Crystal & Symmetry & Theory & D(E_F) [per eV per atom] \\
\hline
Sr₂CaSi₉Ni₂₁ & P4/nmm & ML-r2SCAN & 0.530 \\
Y₄GeAs₂S & P2/m & ML-r2SCAN & 0.122 \\
Ru₄Ir₅ & I4/mmm & ML-r2SCAN & 0.83 \\
NpPaTaInSe₆ & P4mm & ML-r2SCAN & 0.366 \\
Bi₁₀Te₃ & R3̄m & ML-r2SCAN & 0.0549 \\
Mn₄GeSe & C2/c & ML-r2SCAN & 0.458 \\
Y₂Zr & C2/m & ML-r2SCAN & 0.82 \\
HoPd₂B₂C & I4/mmm & ML-r2SCAN & 0.432 \\